Machine-learning estimates, not calculations

When tetragonal FePt (101)/cubic Ir (110) is calculated with ML-r2SCAN+rVV10, the W_sep is 4.34 J/m^2.